Estimated by a model fitted to DFT

Y(0001) on Ni2B(112) (CuAl2 structure) by ML-r2SCAN+rVV10 (remark: this method has passed no lab check, and failed one on pairs that react) => interfacial work of separation 4.05 J m⁻²
Re(0001) on Nb2C(01−11) (anti-CdI2 structure) by ML-r2SCAN+rVV10 (remark: this method has passed no lab check, and failed one on pairs that react) => interfacial work of separation 4.49 J m⁻²
Pnma NiGe(011) on Fm-3m TbAs(100) by ML-r2SCAN+rVV10 => interfacial work of separation 1.34 J m⁻²
P-62m Pd2Ge(10-10) on Fm-3m RbBr(110) by ML-r2SCAN+rVV10 (remark: this method failed a lab check: work of separation) => interfacial work of separation 0.57 J m⁻²